Estimates from a network trained on simulations for possibly hypothetical materials (not first-principles results).

According to ML-r²SCAN+rVV10, a film of Hf(0001) [P63/mmc] on AlInP2(112) [P-4m2] [zincblende (110)] (remark: this method failed a lab check) has a work of separation per unit area of 2.77 J/m².